Machine-learning estimates, not calculations

According to estimated r2SCAN+rVV10, a Cu (001) coating on PtSi (011) (remark: this method has passed no lab check, and failed one on pairs that react) has an interface separation energy of 2.88 J m⁻².
According to estimated r2SCAN+rVV10, tetragonal CuAl2 (101) grown on hexagonal Pt2B (0001) has a work of separation per unit area of 3.8 J m⁻².
At the estimated r2SCAN+rVV10 level, rhombohedral NaInSe2 (11-20) grown on cubic ScF3 (110) shows a work of separation per unit area of 0.88 J m⁻².
According to estimated r2SCAN+rVV10, I4/mcm Ta2B(101) on I4/mmm Gd2BiO2(001) has a work of separation per unit area of 3.04 J m⁻².
According to estimated r2SCAN+rVV10, rhombohedral CuRhO2 (01-12) grown on rhombohedral NaRhO2 (10-14) has a work of separation per unit area of 2.55 J m⁻².
According to estimated r2SCAN+rVV10, P6/mmm ZrB2(11-20) on Fm-3m KF(100) (remark: this method failed a lab check: work of separation) has a work of separation per unit area of 0.73 J m⁻².
According to estimated r2SCAN+rVV10, rock-salt TbAs (100) grown on AlB2-type ThNi2 (10-11) has a work of separation per unit area of 2.01 J m⁻².
According to estimated r2SCAN+rVV10, Cmcm Sr3Sn2O7(100) on Pbcm CaNb2O4(100) has a work of separation per unit area of 1.04 J m⁻².